Q: What does ML-r2SCAN give for the B3Nb2Sb (1 1 0) surface in #74?
A: The workfunction is 4.40 eV.

Q: What does ML-r2SCAN give for Ba4ZnAg5 in P4/mmm?
A: The estimated band-gap energy is 0.00 eV.

Q: What does ML-r2SCAN give for Ba3HfTa4O15 in P-6?
A: The m_e* is 1.68 m₀.

Q: What does ML-r²SCAN+rVV10 with HSE06 band edges give for Pm-3m ThTe(110) on a P63/mmc MoSe2(0001) substrate (remark: this method failed a lab check)?
A: The φ_Bn is 0.37 eV.